Output of a DFT surrogate for materials that may not exist

Compound & Theory & Remark & Work of separation (WoS) [J/m^2] \\
\hline
film of AgI(110) (F-43m) on CsF(100) (Fm-3m) & ML-r²SCAN+rVV10 & this method failed a lab check & 0.14 \\